Compound & Symmetry & Theory & Remark & Difference between the lowest direct and fundamental band gaps (E$_{dir}$ − E$_g$) in DD-r2SCANH [eV] \\
\hline
CdSiTeO$_6$ & P312, no. 149 & ML-DD-r²SCANH with spin-orbit coupling & - & 0.282 \\
MgHg2S3 & Imm2 & ML-DD-r²SCANH with spin-orbit coupling & - & 0.001 \\
InAl(BS3)2 & C2 & ML-DD-r²SCANH with spin-orbit coupling & - & 0.150 \\
CoTmCsS$_3$ & Cmcm, no. 63 & ML-DD-r²SCANH with spin-orbit coupling & 4f levels left out & 0.052 \\